formula & theory & remark & result \\
\hline
amorphous As43Ge23Se34 & ML-hybrid DFT (HSE06) & a learned potential made the glass & estimated bandgap without tail states 1.80 eV \\
amorphous Si51Al40Y9 oxide & ML-DFT (r2SCAN) & a learned potential made the glass & estimated Eg including tail states 4.59 eV \\